Values estimated by a neural network for real and hypothetical materials

Task: estimate the ML-r2SCAN meta-GGA result for non-crystalline Ge39C33O28 (density 1.766 g/cm³) (remark: a learned potential made the glass).
Answer: static dielectric constant ε_0 9.2

Q: What does ML-r2SCAN meta-GGA give for non-crystalline 48.1Ga2O3·51.9SiO2 (remark: a learned potential made the glass)?
A: The static dielectric constant ε_0 is 8.0.

Q: What does ML-r2SCAN meta-GGA give for non-crystalline 94.9HfO2·4ZrO2·1Al2O3 (remark: a learned potential made the glass)?
A: The static dielectric constant ε_0 is 19.3.

Q: What does ML-r2SCAN meta-GGA give for non-crystalline 38ZnO·37SiO2·25SnO2 (remark: a learned potential made the glass)?
A: The static dielectric constant ε_0 is 9.5.

Q: What does ML-r2SCAN meta-GGA give for amorphous Si87Al13 oxynitride with 48% N (remark: a learned potential made the glass)?
A: The static dielectric constant ε_0 is 6.61.

Task: estimate the ML-r2SCAN meta-GGA result for amorphous Si46N40Ca14 oxide (remark: a learned potential made the glass).
Answer: static dielectric constant ε_0 6.18

Task: estimate the ML-r2SCAN meta-GGA result for non-crystalline Si0.69In0.16B0.15O0.487N0.905 (remark: a learned potential made the glass).
Answer: static dielectric constant ε_0 8.7

Task: estimate the ML-r2SCAN meta-GGA result for non-crystalline 81SiO2·19La2O3 (remark: a learned potential made the glass).
Answer: static dielectric constant ε_0 9.7

Q: What does ML-r2SCAN meta-GGA give for non-crystalline 72.4Nb2O5·27.6SiO2 (remark: a learned potential made the glass)?
A: The static dielectric constant ε_0 is 18.5.

Task: estimate the ML-r2SCAN meta-GGA result for non-crystalline 75ZnO·16.3GeO2·8.7Ga2O3 (remark: a learned potential made the glass).
Answer: static dielectric constant ε_0 11.7

Q: What does ML-r2SCAN meta-GGA give for amorphous S48Ga24Sn21Zn7 oxide (remark: a learned potential made the glass)?
A: The static dielectric constant ε_0 is 7.8.

Q: What does ML-r2SCAN meta-GGA give for amorphous Ti39La37Al24 oxide (remark: a learned potential made the glass)?
A: The static dielectric constant ε_0 is 20.7.

Task: estimate the ML-r2SCAN meta-GGA result for amorphous Si85Mo15 oxynitride with 17% N (remark: a learned potential made the glass).
Answer: static dielectric constant ε_0 5.62

Q: What does ML-r2SCAN meta-GGA give for amorphous Ti41Si33N14B12 oxynitride with 44% N (remark: a learned potential made the glass)?
A: The static dielectric constant ε_0 is 15.2.

Q: What does ML-r2SCAN meta-GGA give for non-crystalline 73.1ZrO2·19.8La2O3·7.2HfO2 (remark: a learned potential made the glass)?
A: The static dielectric constant ε_0 is 24.3.

Task: estimate the ML-r2SCAN meta-GGA result for non-crystalline Ge14Te44Se42 (remark: a learned potential made the glass).
Answer: static dielectric constant ε_0 18.0